According to ML-r2SCAN, Ba2 Pd1 Rh1 (space group Amm2, no. 38) has a smallest eigenvalue of the unscreened plasma frequency tensor of 2.14 eV. According to ML-r2SCAN, HfTaSb (space group I4/mmm) has a smallest eigenvalue of the unscreened plasma frequency tensor of 3.04 eV. According to ML-r2SCAN, Er1 Ge3 Ni7 Y2 Zn1 (space group Pmmn, no. 59) has a smallest eigenvalue of the unscreened plasma frequency tensor of 2.25 eV. At the ML-r2SCAN level, Cu4 Ir1 Pd2 (space group R-3m, no. 166) shows a smallest eigenvalue of the unscreened plasma frequency tensor of 4.43 eV.